# Approximate values from a learned model for materials that may not exist

## beryllium selenide (BeSe) (space group F-43m), evaluated at temperature T = 300 K
ML-r2SCAN results
frequency ω at which the normalized cumulative κ_L reaches 90%: 182 cm^-1

## RhKRb2O4 (space group P2_1/m), evaluated at temperature T = 300 K
ML-r2SCAN+U results
frequency ω at which the normalized cumulative κ_L reaches 90%: 195 cm^-1

## Co3Ba3Fr2H17 (space group Pmmm), evaluated at temperature T = 300 K
ML-r2SCAN results
frequency ω at which the normalized cumulative κ_L reaches 90%: 89 cm^-1

## TiPdBr6 (space group R-3), evaluated at temperature T = 300 K
ML-r2SCAN results
frequency ω at which the normalized cumulative κ_L reaches 90%: 91 cm^-1

## NiLiBaRbO3 (space group C2/m), evaluated at temperature T = 300 K
ML-r2SCAN results
frequency ω at which the normalized cumulative κ_L reaches 90%: 229 cm^-1

## C9H7AgBF4N7 (space group P2_1/m), evaluated at temperature T = 300 K
ML-r2SCAN+rVV10 results
frequency ω at which the normalized cumulative κ_L reaches 90%: 217 cm^-1

## HfSc2O5 (space group I4_1/amd), evaluated at temperature T = 300 K
ML-r2SCAN results
frequency ω at which the normalized cumulative κ_L reaches 90%: 273 cm^-1

## Cu2CdGeTe3S (space group Cm), at 300 K
ML-r2SCAN+rVV10 results
frequency ω at which the normalized cumulative κ_L reaches 90%: 65.0 cm^-1